Q: What does ML-r2SCAN+U and HSE06 give for LiMnCdN₂O₂ (P-1)?
A: The static dielectric constant is 9.3.

Q: What does ML-r2SCAN give for Ti₈Au₃N₅ (Cm)?
A: The ω_p is 2.62 eV.